Rh on the Pb site (Rh$_{Pb}$) in Pb$_{5}$Zr$_{4}$TiO$_{15}$ in Cm, #8 (under the most favorable growth conditions for the defect) was studied in ML-r2SCAN with HSE06 band edges (remark: further charges may be stable), where its formation energy with Fermi level in mid gap equals 1.78 eV.